Machine-learning estimates, not calculations

According to estimated r2SCAN+rVV10, F-43m ZnTe (100) grown on R-3m KPrS2 (10-14) has a work of separation of 0.61 J m-2. At the estimated r2SCAN+rVV10 level, Cmce CoGe2 (110) grown on R-3m LaCuO2 (01-12) (remark: this method failed a lab check: work of separation) shows a work of separation of 1.42 J m-2. According to estimated r2SCAN+rVV10, Fm-3m Rb2Se (110) grown on F-43m TmNiSb (110) has a work of separation of 0.88 J m-2. At the estimated r2SCAN+rVV10 level, Pm-3m CsAu (110) grown on P42/mnm GeO2 (100) shows a work of separation of 0.6 J m-2. According to estimated r2SCAN+rVV10, Pm-3m ZrRh3 (110) grown on R-3m NaInSe2 (10-14) (remark: this method failed a lab check: work of separation) has a work of separation of 1.97 J m-2. According to estimated r2SCAN+rVV10, P-3m1 NiTe2 (0001) grown on R-3m TlBiTe2 (10-14) (remark: this method failed a lab check: work of separation) has a work of separation of 0.44 J m-2. According to estimated r2SCAN+rVV10, C2/m CuAl (001) grown on Fm-3m CoSi2 (111) has a work of separation of 2.54 J m-2. At the estimated r2SCAN+rVV10 level, C2/c YNbO4 (010) grown on P63mc InN (10-10) shows a work of separation of 0.78 J m-2. At the estimated r2SCAN+rVV10 level, Pnma TcP3 (100) grown on C2/c ZnSiO3 (100) shows a work of separation of 0.87 J m-2. At the estimated r2SCAN+rVV10 level, P63/m Sr3GaN3 (0001) grown on Fm-3m CdF2 (111) shows a work of separation of 1.5 J m-2. At the estimated r2SCAN+rVV10 level, P63/mmc Ti (0001) grown on Pnma Fe3C (010) shows a work of separation of 4.7 J m-2. At the estimated r2SCAN+rVV10 level, Fm-3m LaMg3 (100) grown on Fm-3m PbS (100) (remark: this method failed a lab check: work of separation) shows a work of separation of 1.68 J m-2. According to estimated r2SCAN+rVV10, F-43m GaP (110) grown on Ia-3 Dy2O3 (110) has a work of separation of 1.41 J m-2. At the estimated r2SCAN+rVV10 level, Fm-3m PbS (110) grown on Ia-3 Mg3P2 (110) shows a work of separation of 1.12 J m-2. According to estimated r2SCAN+rVV10, P-62m TaN (11-20) grown on Fm-3m CrN (100) (remark: this method failed a lab check: work of separation) has a work of separation of 2.84 J m-2. According to estimated r2SCAN+rVV10, I4/m Nb5Te4 (100) grown on Fm-3m LaMg3 (110) has a work of separation of 0.89 J m-2. According to estimated r2SCAN+rVV10, P-3m1 Ag2F (10-10) grown on Pm-3m RuAl (100) has a work of separation of 3.06 J m-2. At the estimated r2SCAN+rVV10 level, Im-3m Fe (110) grown on P63/mmc Ti2AlC (0001) shows a work of separation of 4.75 J m-2. At the estimated r2SCAN+rVV10 level, Fm-3m AcH2 (110) grown on R-3c GaF3 (10-14) (remark: this method failed a lab check: work of separation) shows a work of separation of 1.86 J m-2. According to estimated r2SCAN+rVV10, Im-3m Nb(110) on Pm-3m ZrRu(110) has a work of separation of 4.9 J m-2. According to estimated r2SCAN+rVV10, Fm-3m Cu (110) grown on P-4m2 CdZnTe2 (112) [zincblende (110)] (remark: this method failed a lab check: work of separation) has a work of separation of 1.54 J m-2. According to estimated r2SCAN+rVV10, C2/m As2Te3 (100) grown on Fm-3m RbF (100) has a work of separation of 0.16 J m-2. According to estimated r2SCAN+rVV10, P-6m2 NbN (10-10) grown on Pbcn Rh2S3 (001) (remark: this method failed a lab check: work of separation) has a work of separation of 0.77 J m-2. At the estimated r2SCAN+rVV10 level, Pnma Pt2Ge3 (100) grown on P4/nmm LaOCl (001) (remark: this method failed a lab check: work of separation) shows a work of separation of 0.39 J m-2. At the estimated r2SCAN+rVV10 level, P63/mmc Co (0001) grown on Fdd2 Ag2O3 (010) (remark: this method failed a lab check: work of separation) shows a work of separation of 5.56 J m-2. At the estimated r2SCAN+rVV10 level, Cmcm YSi(010) on P6/mmm YCu5(11-21) shows a work of separation of 2.14 J m-2. At the estimated r2SCAN+rVV10 level, Im-3m Na(110) on I4/mcm Ta5Si3(211) shows a work of separation of 1.35 J m-2. At the estimated r2SCAN+rVV10 level, P63/mmc Zr(0001) on I4/mmm Li2CN2(101) (remark: this method failed a lab check: work of separation) shows a work of separation of 0.86 J m-2. According to estimated r2SCAN+rVV10, I41/amd NbBO4 (110) grown on R-3m RbNdS2 (10-14) has a work of separation of 0.54 J m-2. According to estimated r2SCAN+rVV10, P-62m Pd2Si (10-10) grown on Fm-3m DyH2 (111) has a work of separation of 2.85 J m-2. At the estimated r2SCAN+rVV10 level, P63/mmc Mg (10-10) grown on Fd-3m LaRu2 (100) shows a work of separation of 2.45 J m-2. At the estimated r2SCAN+rVV10 level, Au (111) in contact with C-terminated antiperovskite-type Ti3AlC (111) (remark: this method has passed no lab check, and failed one on pairs that react) shows a work of separation of 2.55 J m-2.